ML-HSE06 on a learned potential's paths gives silver diffusion via vacancies in AgGaMg$_2$Se$_4$ (P2$_1$/c, monoclinic) (ion charge: 1, path: the easiest) a diffusion energy barrier of 0.94 eV.

ML-r²SCAN+rVV10 gives tetragonal PrOCl(001)/B3 BeTe(100), fit 2 (remark: this method failed a lab check) a separation work of 0.51 J m-2.

ML-DFT-HSE06 predicts that a GdO$_6$ScU(1 1 4) slab (Pmmn, orthorhombic) (from the bulk band edges) has a valence band maximum below the vacuum level of 7.47 eV.

ML-DD-r²SCANH with spin-orbit coupling gives Ca$_2$FLa$_3$O$_{12}$Si$_3$ (P6$_3$/m, hexagonal) a predicted energy band gap of 8.24 eV.